Machine-learning estimates, not calculations

* rhombohedral Bi₃Se₄(0001)/kagome CoSn(101̄0): surrogate r2SCAN+rVV10 W_sep 1.51 J/m^2